These calculated values have been blurred a little, so none is exact.

Modelling In for Si in plane 2 (site 1, with 1 Hf and 4 Si as neighbours) at a contact of amorphous Hf0.50Si0.50 on Si, sample 3 with approximate r2SCAN (VASP, relaxed), one finds that the change in n-type Schottky barrier height is about 0.1 eV.
Using approximate r²SCAN, we find that the unrelaxed work of separation for Fe3Cu in contact with a-SiO2 (remark: a learned potential made the glass) is about 0.7 J/m².
For Cu as an interstitial at the interface of InAs on GaSb(001) (1.33×10¹⁴ per cm²), the relative energy of an interstitial in the bulk of InAs (main interface site as zero) expected from approximate r²SCAN is about 0.02 eV.
In the approximate r2SCAN+rVV10 with HSE06 band edges description of a MgAu(110)/AlF3(01-12) stack (remark: this method failed a lab check: a barrier's change between two metals on one substrate), the hole barrier height is about 8.3 eV.
The approximate HSE functional places the (1+/0) donor level below the conduction band for a N-for-O substitution in α-quartz silica (P3221, trigonal) at about 6.10 eV.
Note that the approximate r2SCAN (VASP, relaxed) impurity segregation energy from the bulk for Se_Si at the a-Ti0.50(Si,Ge)0.50/Si0.5Ge0.5 contact (sample 10, plane 1, site 3, neighbors: 4 Ti, 1 Ge, 1 Si) is -2.03 eV.
For the metastable (1-/2-) double acceptor level below the conduction band for a defect pair of a Ta-for-Hf substitution and a N-for-O substitution in ferroelectric orthorhombic hafnium oxide, the approximate HSE value is about 0.5 eV.
Property: band offset CBM(GaSe) − CBM(MoSSe); system: the GaSe/MoSSe vdW heterojunction; approximate r2SCAN+rVV10 with HSE06 band edges value: about 1.22 eV.
In approximate r2SCAN+rVV10 with HSE06 band edges, the band offset CBM(ZrSe2) − CBM(Mo0.75W0.25Te2) associated with ZrSe2 on Mo0.75W0.25Te2 (remark: unreliable, as it has next to no gap) is about -0.62 eV.
The band offset CBM(Al0.3125Ga0.6875P) − CBM(GaP) for GaP/AlxGa1−xP (x = 0.3125) (substrate: GaP(001)), according to approximate HSE06 + SOC, is -0.2 eV.
The band offset CBM(PtTe2) − CBM(HfSe2) that approximate r2SCAN+rVV10 with HSE06 band edges assigns to the PtTe2/HfSe2 vdW heterojunction (remark: unreliable, as it has next to no gap) is about 0.9 eV.
According to approximate PBE0, the Eb for (v_O–v_O)^{••••} formed from v_O^{••} + v_O^{••} (isolated defects minus complex) for an oxygen divacancy in IGZO (InGaZnO4) (P2/m, monoclinic, ordered alloy structure) (remark: v_O–v_O(+4) may not be converged) equals -0.51 eV.
Within approximate PBE0, the (1+/0) donor level above the valence band for Ga on In's site in bixbyite In2O3 (Ia-3) comes to 0.5 eV.
In approximate r²SCAN, the energy of segregation to the interface from within InP associated with S in place of As or P at the interface of In0.5Ga0.5As on InP(001) (0.72×10¹⁴ per cm²) is -0.05 eV.
